# Approximate values from a learned model for possibly hypothetical materials (not calculations)

| crystal | symmetry | functional | average interband dielectric loss factor ε″ over the 800–2500 nm band |
|---|---|---|---|
| N6Pr5U | C2/m, #12 | ML-r2SCAN | 8 |